Estimates for ideal, clean interfaces

Calculations on cubic Co2MnGa(100) with a cubic Cu3Au(100) overlayer with estimated r²SCAN+rVV10 yield an interfacial work of separation of 3.7 J m⁻².
Calculations on γ-Ni(110) with a NaCl-type PaN(100) overlayer with estimated r²SCAN+rVV10 yield an interfacial work of separation of 4.22 J m⁻².
With estimated r²SCAN+rVV10, we obtain for Pm-3m PdCu3(110) on Fm-3m TiC(100) an interfacial work of separation of 2.46 J m⁻².
Calculations on cubic CaO(100) with a monoclinic Ba3As14(010) overlayer with estimated r²SCAN+rVV10 yield an interfacial work of separation of 0.29 J m⁻².
Calculations on a CuZn(110) coating on SrMoO4(112) (scheelite structure) with estimated r²SCAN+rVV10 (remark: this method failed a lab check: a work of adhesion's change between two substrates) yield an interfacial work of separation of 0.62 J m⁻².
Calculations on orthorhombic Ag2SeO4(011) with a hexagonal SrP(10-10) overlayer with estimated r²SCAN+rVV10 yield an interfacial work of separation of 1.89 J m⁻².
With estimated r²SCAN+rVV10, we obtain for CuAu(101) on Mg-ended MgB2(0001) (aluminium diboride structure) (remark: this method has passed no lab check, and failed one on pairs that react) an interfacial work of separation of 2.77 J m⁻².
Calculations on monoclinic ZrS3(001) with a hexagonal close-packed Lu(10-10) overlayer with estimated r²SCAN+rVV10 (remark: this method failed a lab check: work of separation) yield an interfacial work of separation of 2.67 J m⁻².
Calculations on Pnma NiGe(001) on C2/m Ta2Te3(20-1) with estimated r²SCAN+rVV10 yield an interfacial work of separation of 0.68 J m⁻².
With estimated r²SCAN+rVV10, we obtain for I4/mcm Pt3Ge(211) on R-3m Sr3V2O8(0001) (remark: this method failed a lab check: work of separation) an interfacial work of separation of 1 J m⁻².
Calculations on body-centered cubic K(110) with a hexagonal V2AlC(0001) overlayer with estimated r²SCAN+rVV10 yield an interfacial work of separation of 1.13 J m⁻².
Calculations on cubic MgPd(111) with a Co2Si-type Ni2Ge(101) overlayer with estimated r²SCAN+rVV10 yield an interfacial work of separation of 2.78 J m⁻².
Calculations on orthorhombic Cs2S3(110) with an orthorhombic YGe(001) overlayer with estimated r²SCAN+rVV10 (remark: this method failed a lab check: work of separation) yield an interfacial work of separation of 0.94 J m⁻².
Calculations on cubic PrH2(110) with a hexagonal TaSi2(10-10) overlayer with estimated r²SCAN+rVV10 yield an interfacial work of separation of 2.3 J m⁻².
Calculations on cubic LuS(100) with an orthorhombic Ir2Si(001) overlayer with estimated r²SCAN+rVV10 yield an interfacial work of separation of 2.84 J m⁻².
Calculations on cubic Si(110) with an orthorhombic TlF(100) overlayer with estimated r²SCAN+rVV10 yield an interfacial work of separation of 0.38 J m⁻².